ML-HSE06 + SOC predicts that AlₓGa₁₋ₓN (x = 0.625)/In₀.₀₆₂₅Al₀.₁₈₇₅Ga₀.₇₅N, pseudomorphic on Al₀.₉₃₇₅Ga₀.₀₆₂₅N(0001) (remark: this method failed a lab check) has a hole barrier from the first layer into the second of -0.54 eV.
ML-HSE06 + SOC gives In₀.₃₁₂₅Al₀.₆₈₇₅As₀.₈₁₂₅Sb₀.₁₈₇₅/In₀.₁₈₇₅Ga₀.₈₁₂₅As₀.₈₇₅Sb₀.₁₂₅, pseudomorphic on GaAs(001) (remark: this method failed a lab check) a hole barrier from the first layer into the second of -0.18 eV.